Surrogate-model predictions

Task: estimate the estimated r2SCAN result for diffusing Mn interstitials in the +1 charge state in ZnTe (zinc-blende).
Answer: hopping barrier for long-range diffusion 0.46 eV

Task: estimate the ML-HSE06 result for mobile interstitial Y, q = +1 in BN (zinc-blende).
Answer: migration energy 2.01 eV

Q: What does surrogate r2SCAN give for Ni on the Si site paired with a Si vacancy in charge state +1 in Si (diamond-cubic)?
A: The kinetic barrier to long-range diffusion is 1.13 eV.

Q: What does ML-predicted HSE06 give for As interstitial in the -1 charge state in GaP (F-43m) (zinc-blende)?
A: The migration energy is 0.93 eV.

Q: What does surrogate r2SCAN give for interstitial Ti carrying total charge 0 in 3C-SiC?
A: The migration enthalpy is 2.32 eV.

Task: estimate the ML-estimated r2SCAN result for interstitial platinum diffusion in InP (F-43m) (zinc-blende, charge 0).
Answer: long-range migration barrier 0.73 eV

Task: estimate the ML-predicted r2SCAN result for the interstitial Ta atom with charge +3 in anatase TiO2.
Answer: migration enthalpy 1.45 eV

Q: What does estimated r2SCAN give for interstitial He atoms, q = 0 in ZrO2 (tetragonal)?
A: The activation energy for migration is 1.23 eV.